## bilayer NiSb2Te4
ML-r2SCAN+rVV10 results
remark: this method failed a lab check
work of adhesion: 0.368 J m-2

## bilayer As<sub>2</sub>S<sub>3</sub>
ML-r2SCAN+rVV10 results
remark: this method failed a lab check
work of adhesion: 0.261 J m-2

## bilayer VIrTe<sub>4</sub>
ML-r2SCAN+rVV10 results
remark: this method failed a lab check
work of adhesion: 0.413 J m-2

## bilayer RhOI
ML-r2SCAN+rVV10 results
remark: this method failed a lab check
work of adhesion: 0.297 J m-2

## bilayer RhCo<sub>2</sub>
ML-r2SCAN+rVV10 results
remark: this method failed a lab check
work of adhesion: 0.418 J m-2

## bilayer In2Te5 (group 15)
ML-r2SCAN+rVV10 results
remark: this method failed a lab check
work of adhesion: 0.283 J m-2

## bilayer Zr3Se4Bi
ML-r2SCAN+rVV10 results
remark: this method failed a lab check
work of adhesion: 0.372 J m-2

## bilayer CoTiS4
ML-r2SCAN+rVV10 results
remark: this method failed a lab check
work of adhesion: 0.406 J m-2

## bilayer Bi<sub>2</sub>Se<sub>3</sub>
ML-r2SCAN+rVV10 results
remark: this method failed a lab check
work of adhesion: 0.287 J m-2

## bilayer LiInBr4O12
ML-r2SCAN+rVV10 results
remark: this method failed a lab check
work of adhesion: 0.510 J m-2

## bilayer Ni<sub>2</sub>SbTe<sub>2</sub>
ML-r2SCAN+rVV10 results
remark: this method failed a lab check
work of adhesion: 0.423 J m-2

## bilayer TaSe
ML-r2SCAN+rVV10 results
remark: this method failed a lab check
work of adhesion: 0.500 J m-2

## bilayer Cu<sub>2</sub>WS<sub>4</sub>
ML-r2SCAN+rVV10 results
remark: this method failed a lab check
work of adhesion: 0.274 J m-2

## bilayer RhSe
ML-r2SCAN+rVV10 results
remark: this method failed a lab check
work of adhesion: 0.541 J m-2

## bilayer TaNi<sub>2</sub>TeSe
ML-r2SCAN+rVV10 results
remark: this method failed a lab check
work of adhesion: 0.366 J m-2

## bilayer GeF<sub>4</sub>
ML-r2SCAN+rVV10 results
remark: this method failed a lab check
work of adhesion: 0.318 J m-2